formula & space group & method & result \\
\hline
Mg3Zn2Ga2 & C2/m & ML-DFT (r2SCAN) & shear modulus 23 GPa \\
GdSn17Si6O47F & P1 & ML-DFT (r2SCAN) & estimated band gap 2.4 eV \\
Sr3SbF3 & R-3 & ML-DFT (r2SCAN) & estimated band gap 1.6 eV \\
Ge2ON2(100) grown on ferroelectric orthorhombic HfO2(210) & - & ML-r2SCAN+rVV10 with HSE06 band edges & valence offset (film less substrate) 0.3 eV \\